Surrogate-model predictions.

ML-r2SCAN+rVV10 with HSE06 band edges predicts that P63/mcm Ta5N6(0001) on a R-3c Al2O3(0001) substrate (remark: this method failed a lab check) has a ΦBn of 3.53 eV.